1. Ba0.5Pb0.5Hf0.25Sn0.75O3/BaSnO3 on Ba0.5Pb0.5Hf0.25Sn0.75O3(001): an ML model of a dielectric-dependent hybrid with spin–orbit coupling (remark: this method failed a lab check) conduction band offset Ec(BaSnO3) − Ec(Ba0.5Pb0.5Hf0.25Sn0.75O3) -1.81 eV
2. Mg2InSbO6 in R3, no. 146: ML-r2SCAN average electron effective mass 0.33 mₑ
3. ZnBeSe2 in I-42d, no. 122, N atom occupying a Se lattice site: ML-r2SCAN with HSE06 band edges (remark: further charges may be stable) acceptor level (0/-1) above Ev 0.13 eV
4. Ti3IrMg in R-3c, (01-12) surface: ML-r2SCAN surface energy γ 1.79 J/m²